Estimates, from a fitted model

For each compound: ML-estimated lattice constant c [Angstrom]; ML-estimated rigidity modulus [gigapascals]; ML-estimated thermal conductivity κ [W/(m K)]; ML-estimated enthalpy of formation [eV atom⁻¹]; ML-estimated average atomic volume [Å³/atom]
tetragonal GeH₆C₂S (space group P4₁2₁2), 8.4, 4.30, 2.59, -0.11, 12.5
tetragonal Co₂HfSi₂ (space group I4/mmm), 9.7, 108, 38.9, -0.71, 13.4
Li11Tm12Fe3O28 (space group P4/mbm), 8.8, 68, 2.44, -3.08, 11.1
hexagonal Ag₃NiKC₃O₆ (space group P6₃22), 9.6, 17.2, 1.13, -0.92, 14.9
tetragonal CrBeH₈O₈ (space group I4̄c2), 9.7, 11.7, 1.73, -1.33, 9.7
Y2Ge2S5 (space group P-3m1), 11.3, 26.3, 1.54, -1.45, 23
trigonal Mg₂EuAs₂ (space group P3̄m1), 7.3, 37.0, 4.74, -1.11, 25
Fe1.01Te0.3Se0.7 (space group P4/nmm), 6.4, 19.1, 3.73, -0.29, 20
Sr2CoO2Cu2Ir2 (space group I4/mmm), 12.0, 48.9, 7.1, -1.04, 15.9
Co3Sb (space group I-42m), 5.5, 54, 12.7, -0.04, 13.4
tetragonal Hf₃GaKO₈ (space group I4/m), 7.9, 62, 2.51, -3.31, 13.3
tetragonal BiHoTe (space group P4/nmm), 8.9, 32.5, 15.1, -1.12, 29
Ba3MgV2O9 (space group P-3m1), 8.1, 56, 2.46, -3.07, 14.2
tetragonal Rb₀.₈Fe₁.₆SeO₀.₀₆S₀.₉₄ (space group I4/m), 9.8, 15.1, 1.53, -0.83, 24
Zn10CuB8Rh18 (space group P4/mbm), 3.33, 85, 39.3, -0.49, 12.0
hexagonal ZnSrO₃ (space group P6₃/mmc), 12.4, 43.4, 1.96, -1.96, 12.7